Estimates, from a fitted model

ML-estimated linear thermal expansivity [ppm/K]
Cd2Ge 18.5
Cd0.4Zn0.6O 4.6
ZrS1.24Se0.76 13.3
P-31m Fe1.84Ni0.16N0.658C0.262 13.9
LiMgF3 20.2
In0.7Sn0.3 23.1
Br0.4I0.6 52.3
Fm-3m Er2Hf2S7 10.1
Sm3NbP4O17 8.7
Zr5Ru3 8.3
Pb0.7Cd0.3Te 19.2
Pt0.75Rh0.25 9.1
Na3TeHSe4 30.1
Al6Si 20.6
La8Ge7C 13.0
vanadium pentachloride 31.0
Zr3Ge4 10.5
KCe2BiO6 11.1
Sr6Pr3Nb3HgO19 8.8
Pnma EuAlS3 12.3
Hf(TeO4)2 5.1
CaCu3V3.86Fe0.14O12 9.9
Ia-3d Ba3Fe2(SiO4)3 6.9
Pnma GaAlS3 9.3